Within ML-DFT (r2SCAN), Ca5NpN5 (C2/m) is found to have a ΔE_f of -1.25 eV atom⁻¹.